compound	space group	functional	spin-wave bandwidth [meV]
monoclinic SrCrN<sub>2</sub>	P2<sub>1</sub>/c	ML-r²SCAN	452